ML estimates for materials that may not exist:

Calculations on LaBiO2Te (space group I4mm, tetragonal) with ML-r²SCANh (remark: without LO-TO splitting) yield a highest zone-center phonon of 428 cm⁻¹.
Calculations on CoAlGeSe4 (space group I-4) with ML-r²SCANh (remark: without LO-TO splitting) yield a highest zone-center phonon of 364 cm⁻¹.
With ML-r²SCANh, we obtain for Y2TeO6 (space group P2_1/c, monoclinic) (remark: without LO-TO splitting) a highest zone-center phonon of 753 cm⁻¹.
Calculations on ZrSnGeO6 (space group P4_2nm, tetragonal) with ML-r²SCAN+U (remark: without LO-TO splitting) yield a highest zone-center phonon of 795 cm⁻¹.
Calculations on K4Re2O9 (space group P4/nmm, tetragonal) with ML-r²SCAN0 (remark: without LO-TO splitting) yield a highest zone-center phonon of 984 cm⁻¹.
With ML-r²SCAN+rVV10, we obtain for NaSbF4 (sodium tetrafluoroantimonate(III)) (space group P2_1/c, monoclinic) (remark: without LO-TO splitting) a highest zone-center phonon of 562 cm⁻¹.
With ML-r²SCAN+rVV10, we obtain for CaMgTe2 (space group Fd-3m, cubic) (remark: without LO-TO splitting) a highest zone-center phonon of 236 cm⁻¹.
With ML-r2SCAN, we obtain for BaLu2Zr3As2O15 (space group P-1, triclinic) (remark: without LO-TO splitting) a highest zone-center phonon of 841 cm⁻¹.